Surrogate-model predictions

compound; symmetry; case; method; migration barrier [eV]
aluminum nitride (AlN); -; Ta_i diffusion, net charge +5; surrogate DFT-r2SCAN; 2.33
tetragonal zirconium dioxide; -; calcium–vacancy pair moving on the zirconium sublattice, net charge -6; surrogate DFT-HSE06; 2.95
aluminum arsenide (AlAs); -; Pd_i diffusion, singly positive; ML-DFT-HSE06; 0.42
bixbyite indium(III) oxide; -; Ag_i diffusion, doubly positive; estimated DFT-r2SCAN; 0.85
rhombohedral yttrium oxyfluoride; -; Au_i diffusion, singly positive; ML-DFT-r2SCAN; 1.27
4H-silicon carbide; -; bismuth–vacancy pair moving on the carbon sublattice, singly positive; ML-predicted DFT-r2SCAN; 6.18
germanium (Ge); -; C_i diffusion, doubly negative; estimated DFT-r2SCAN; 0.64
fluorite-type calcium fluoride; -; Co_i diffusion, net charge 0; estimated DFT-r2SCAN; 1.16
β-gallium(III) oxide; -; Au_i diffusion, doubly positive; estimated DFT-r2SCAN; 0.66
magnesia (MgO); -; selenium–vacancy pair moving on the oxygen sublattice, doubly negative; ML-predicted DFT-HSE06; 5.19
zinc(II) oxide (ZnO); -; nitrogen–vacancy pair moving on the oxygen sublattice, singly negative; ML-estimated DFT-r2SCAN; 2.69
HfZrO4; Pc; Cd migration by the interstitial mechanism, ordered ferroelectric, charge +2; ML-DFT-r2SCAN; 1.66
polar orthorhombic hafnia; -; W_i diffusion, singly positive; ML-estimated DFT-r2SCAN; 2.63
θ-aluminum oxide; -; Te_i diffusion, doubly positive; estimated DFT-HSE06; 0.86
SiGe; F-43m; Cr migration by the interstitial mechanism, ordered zinc-blende, charge -1; estimated DFT-HSE06; 0.79
ZrSiO4; I41/amd; Sb migration by the interstitial mechanism, zircon-type, charge +5; ML-DFT-r2SCAN; 1.74